# Machine-learning estimates for real and hypothetical materials

Calculations on Ag2AlZn8 (space group No. 12) with ML-r2SCAN meta-GGA yield a θD of 245 K. With ML-r2SCAN shifted to the HSE06 gap, we obtain for BaO6PuSn (space group No. 163) a long-wavelength refractive index of 2.0. Calculations on RbBr (space group Pm-3m) (at 300 K) with ML-r2SCAN+rVV10 yield an ω at 90% κph accumulation of 86 cm^-1. Calculations on C12H36GaCl3O6S6 (space group Cm) with ML-r2SCAN+rVV10 yield a predicted direct band gap of 4.4 eV.